{"compound": "LiMgTaO4(100) slab", "space_group": "I-4", "system": "from the bulk band edges", "method": "ML-HSE", "ionization potential [eV]": 8.89}
{"compound": "BeB2S4(100) slab", "space_group": "I-4", "system": "from the bulk band edges", "method": "ML-HSE", "ionization potential [eV]": 7.34}
{"compound": "Hf2O5(100) slab", "space_group": "P21", "system": "from the bulk band edges", "method": "ML-r²SCAN", "ionization potential [eV]": 7.47}
{"compound": "Ag2TiO3", "space_group": "C2/c", "system": "(13-3) surface, from the bulk band edges", "method": "ML-HSE", "ionization potential [eV]": 6.47}
{"compound": "K2AgH3", "space_group": "Cmce", "system": "(021) surface, from the bulk band edges", "method": "ML-r²SCAN", "ionization potential [eV]": 3.58}
{"compound": "Lu2O(CO3)2", "space_group": "P42/m", "system": "(110) surface, from the bulk band edges", "method": "ML-HSE", "ionization potential [eV]": 8.09}
{"compound": "Rb2NiC2", "space_group": "P-3m1", "system": "(21-30) surface, from the bulk band edges", "method": "ML-r²SCAN", "ionization potential [eV]": 2.16}
{"compound": "Ca3Sn2O7(110) slab", "space_group": "Cmc21", "system": "from the bulk band edges", "method": "ML-HSE", "ionization potential [eV]": 7.27}
{"compound": "Sr2Ag(AsO4)2(001) slab", "space_group": "C2/m", "system": "from the bulk band edges", "method": "ML-r²SCAN", "ionization potential [eV]": 6.18}
{"compound": "Ca3AlAs3", "space_group": "P1", "system": "(-122) surface, from the bulk band edges", "method": "ML-HSE", "ionization potential [eV]": 3.87}
{"compound": "Ca25NiS24", "space_group": "Immm", "system": "(011) surface, from the bulk band edges", "method": "ML-r2SCAN+rVV10", "ionization potential [eV]": 4.01}
{"compound": "Ba2CaSr2HgO6(103) slab", "space_group": "P4/mmm", "system": "from the bulk band edges", "method": "ML-HSE", "ionization potential [eV]": 3.86}